Estimates for ideal, clean interfaces

According to ML-predicted r2SCAN+rVV10, a hexagonal ThNi2 (10-10)/hexagonal tantalum disilicide (0001) junction has a work of separation of 4.86 J/m².